Estimates from a network trained on simulations for real and hypothetical materials.

Interstitial Zn (Zn_i) diffusion in inverse spinel Zn2SnO4 (P4122) (ion charge: 2, path: the easiest) was studied in ML-HSE06 on a learned potential's paths, where its migration barrier equals 0.4 eV. Within ML-r2SCAN on a learned potential's paths, interstitial Co (Co_i) diffusion in B3 Co8 Y5 (P6/mmm) (path: the easiest) is found to have a migration barrier of 0.8 eV. O vacancy (V_O) diffusion in O9 Sr4 Ta2 (P-3c1) (ion charge: -2, path: the easiest) was studied in ML-r2SCAN on a learned potential's paths, where its migration barrier equals 0.8 eV. Sr vacancy (V_Sr) diffusion in F1 Nb3 O12 Sr5 (P63/m) (ion charge: 2, path: the easiest) was studied in ML-HSE06 on a learned potential's paths, where its migration barrier equals 1.2 eV. Within ML-r2SCAN on a learned potential's paths, W vacancy (v_W) diffusion in O11 V2 W2 (R-3m) (ion charge: 3, path: the easiest) is found to have a migration barrier of 2.4 eV. Within ML-r2SCAN on a learned potential's paths, C vacancy (V_C) diffusion in C2 Mg2 Ni1 Pt5 (P4/mbm) (path: the easiest) is found to have a migration barrier of 1.9 eV. Zn vacancy (V_Zn) diffusion in As2 Ge1 Zn1 (I-42d) (ion charge: 2, path: the easiest) was studied in ML-HSE06 on a learned potential's paths, where its migration barrier equals 1.5 eV. Sr vacancy (V_Sr) diffusion in O6 Sr2 Ti1 Zr1 (Fm-3m) (ion charge: 2, path: the easiest) was studied in ML-HSE06 on a learned potential's paths, where its migration barrier equals 3.7 eV. Interstitial Np (Np_i) diffusion in K1 Np1 O4 Rb1 (I4mm) (ion charge: 1, path: the easiest) was studied in ML-r2SCAN on a learned potential's paths, where its migration barrier equals 1.6 eV. O migration by the vacancy mechanism in C4H12B10O4 (P-1) (charge: -2, path: the easiest) was studied in ML-HSE06 on a learned potential's paths, where its migration barrier equals 1.3 eV. O vacancy (V_O) diffusion in Ag1 Ba1 Li1 O4 Si1 (I-4) (ion charge: -2, path: the easiest) was studied in ML-r2SCAN on a learned potential's paths, where its migration barrier equals 0.7 eV. Interstitial Al (Al_i) diffusion in Al1 Ba1 Li1 P2 (C2/m) (ion charge: 3, path: the easiest) was studied in ML-r2SCAN+rVV10 on a learned potential's paths, where its migration barrier equals 0.9 eV. Within ML-r2SCAN+rVV10 on a learned potential's paths, interstitial Bi (Bi_i) diffusion in Bi1 Te2 (C2/m) (path: the easiest) is found to have a migration barrier of 0.5 eV. Within ML-r2SCAN on a learned potential's paths, Ho vacancy (V_Ho) diffusion in Cu1 Ho2 K1 O4 (Cm) (ion charge: 2, path: the easiest) is found to have a migration barrier of 2.3 eV. Mg vacancy (V_Mg) diffusion in Ir1 Mg1 Zn2 (P21/c) (path: the easiest) was studied in ML-HSE06 on a learned potential's paths, where its migration barrier equals 1.4 eV. Cu migration by the interstitial mechanism in Cu4MnZnSn2S8 (P-42m) (charge: 1, path: the easiest) was studied in ML-r2SCAN on a learned potential's paths, where its migration barrier equals 0.2 eV.